Estimates, from a fitted model

For each compound: ML-estimated characteristic Debye temperature [K]; ML-estimated thermal conductivity k [W m⁻¹ K⁻¹]
FeGe5Cu (P4/mmm, No. 123): 370 13.1
SnCu2MgSe2S2: 260 2.27
Sb5Pd4: 220 19.5
MgPd1.125Au0.125Sb: 260 18.2
AlBe4Y: 710 33.8
Pt2Eu2O7 (Fd-3m, No. 227): 370 6.3
Bi3LaBa3: 150 0.72
RhAuGd4: 170 2.91
Hf0.9Er0.1NbTa: 190 14.5
GeNi2V: 270 10.1
SCl6: 150 1.16
Sn3Cd8Ge: 180 22.6
SnNi2Yb2: 220 23.6
CaCu2Sb2: 230 23.7
Sn2W: 300 14.3
VRbHP3O10: 400 2.33
SNb2: 370 7.4
MnTi: 430 23.3
Al0.25In0.75CN2: 340 4.70
Y3NiSi2: 360 2.58
Ga9Co2Ba: 310 30.0
LaCu2Ge1.96O0.04: 350 32.3
Sn2H12C4Br2O (P21/c, No. 14): 190 1.10
LiH2: 720 7.7
BaOs3.6Fe0.4Sb12: 260 1.83
RuMn: 420 38.5
Rb2AlAs2: 170 1.07
LaO12N6 (R3c, No. 161): 240 1.58
MoNb0.96Ti0.04V (Im-3m, No. 229): 350 44.3
Fe6Ga6H: 390 4.55
Ni2LaSb2: 270 15.8
Tm(GaRh)2: 250 25.2